None of the values below was calculated or measured; each is a machine-learned estimate of what the named method would yield. Some random noise has been added.

Based on ML-estimated HSE, the association energy for neutral pair from neutral constituents (> 0 is attractive) for the Se–Cr complex (Se(Ge)–Cr(Ge)) in zinc-blende Si0.5Ge0.5 (F-43m, an ordered alloy) is estimated at 1.7 eV.
ML-estimated HSE cluster binding energy (isolated neutral vacancy and dopants minus the neutral cluster) for the MgIn2V complex in Si: about 5.3 eV.
The binding energy (positive if they attract) (between neutral defects) for a vacancy of Si next to interstitial F in zinc-blende SiGe (F-43m, an ordered alloy), according to ML-estimated HSE, is about 2.0 eV.
This section concerns Be on a lattice site neighboring C on a lattice site in diamond-cubic Ge, whose Eb (positive means attraction) for neutral pair from neutral constituents in ML-estimated HSE is 0.2 eV.
For gold replacing silicon paired with vanadium in an interstitial position in zinc blende Si0.5Ge0.5 (ordered mixed crystal), the pairing energy for neutral defects (isolated defects minus complex) expected from ML-estimated HSE is 1.58 eV.
